Approximate values from a learned model (not first-principles results)

formula	symmetry	system	method	remark	result
amorphous SiO2/HfO2 with an oxide layer of 75% Ga and 25% Eu	-	-	ML-DFT-r2SCAN	a learned potential made the glass; this method failed a lab check; the HfO2 is largely crystalline	threshold voltage shift ΔV_th -0.046 V
CaAcCuTeSe2	Cmcm	Te vacancy, in the growth that favours it most	ML-r2SCAN+rVV10 with HSE06 band edges	further charges may be stable	E_form (E_F at midgap) 3.11 eV
Hf1 S1 Se1(112̄0) slab	P3m1, no. 156	from the bulk band edges	ML-DFT-HSE06	-	ionization energy 6.00 eV
Ti(0001)/LiAlO₂(100) interface	-	-	ML-r2SCAN+rVV10 with HSE06 band edges	-	Schottky barrier height for electrons 1.74 eV
bilayer La₂Te₅ (space group 15)	-	-	ML-r2SCAN+rVV10	this method failed a lab check	work of adhesion (W_ad) 0.365 J/m2
Al1 Ca2 N3 Sr1	P4/mmm, no. 123	-	ML-DFT-r2SCAN	-	enthalpy of formation -1.07 eV atom⁻¹
SrAgP(101̄2) covered by trigonal Pr₂O₃(0001), lattice match 2	-	-	ML-r2SCAN+rVV10	this method failed a lab check	ideal work of separation (W_sep) 0.89 J/m2
As4 Th1 Y3	Cmmm, no. 65	-	ML-r2SCAN, quasi-harmonic to first order	-	r²SCAN orientation-averaged coefficient of linear thermal expansion at 300 K 9.4 ppm/°C
junction between AlAs and Al₀.₉₃₇₅Ga₀.₀₆₂₅P, strained to AlP (110)	-	-	ML-HSE06 + spin-orbit coupling	this method failed a lab check	valence band offset E_v(AlAs) − E_v(Al₀.₉₃₇₅Ga₀.₀₆₂₅P) 0.73 eV
Au2 F8 Mg1	P2₁/c, no. 14	S replacing F (S_F)	ML-DFT-HSE06	further charges may be stable	transition level ε(0/-1) measured from the VBM 3.64 eV
Bi2 C3 S2 Sc8 Se1	P2/m, no. 10	-	ML-DFT-r2SCAN	-	bare plasma frequency ω_pl 2.69 eV
Ga1 Sb14 Sn1	P4/mmm, no. 123	-	ML-DFT-r2SCAN	-	bare plasma frequency ω_pl 6.15 eV
Si7H8BrNO3S	Cc	-	ML-r2SCAN+rVV10	-	hole mass 4.9 m₀
SrLuCu3Si2	Fm-3m	-	ML-DFT-r2SCAN	-	intrinsic resistivity at 300 K 27.7 μΩ cm
a-Al₀.₈₂Te₀.₁₂Nb₀.₀₆O₁.₆₂	-	-	ML-DFT-r2SCAN	a learned potential made the glass	zero-frequency dielectric constant 10.4
Ag8 Be3 F21 Mg7 Sb3	Pmmm, no. 47	-	ML-DFT-r2SCAN	-	bulk modulus K 80 GPa